Task: estimate the ML-HSE06 result for non-crystalline S-Se-Ge (27 at.% Se and 16 at.% Ge, balance S) (remark: a learned potential made the glass).
Answer: predicted gap without tail states 2.85 eV

Task: estimate the ML-r2SCAN result for non-crystalline Ge$_{33}$Mg$_{3.7}$O$_{50.7}$N$_{12.7}$ (remark: a learned potential made the glass).
Answer: predicted gap with tail states 2.76 eV